# ML estimates for real and hypothetical materials (not first-principles results)

Q: What does ML-r2SCAN give for Ge<sub>26</sub>Sb<sub>38</sub>S<sub>36</sub> glass (at.%) (remark: a learned potential made the glass)?
A: The ε<sub>s</sub> is 24.7.

Task: estimate the ML-r2SCAN+rVV10 result for C<sub>14</sub>H<sub>15</sub>IO<sub>2</sub>S (P-1, #2).
Answer: electron effective mass m* 5.9 m0

Task: estimate the ML-r2SCAN result for the YIr<sub>2</sub>/InAlAs<sub>2</sub>(110) interface.
Answer: interface energy 0.48 J/m2

Task: estimate the ML-HSE06 result for the In vacancy in AgAuIn<sub>2</sub>S<sub>4</sub> (I-42m, #121) (remark: further charges may be stable).
Answer: (1+/0) CTL above the VBM 0.30 eV

Task: estimate the ML-r2SCAN+rVV10 result for amorphous Si49Al31Ba20 oxide (remark: a learned potential made the glass).
Answer: density (d) 3.21 g/cm³

Task: estimate the ML-r2SCAN+rVV10 result for Fm-3m Pt(111) on P63/mmc Li3As(0001) (remark: this method failed a lab check).
Answer: interface separation energy 1.90 J/m2

Q: What does ML-HSE06 give for K2MgRu2O6 (C2/m)?
A: The predicted VBM–CBM gap is 2.02 eV.

Q: What does an ML model of a learned potential give for (Ta<sub>2</sub>O<sub>5</sub>)<sub>0.386</sub>(SiO<sub>2</sub>)<sub>0.425</sub>(Al<sub>2</sub>O<sub>3</sub>)<sub>0.189</sub> glass?
A: The mass per unit volume is 4.76 g/cm³.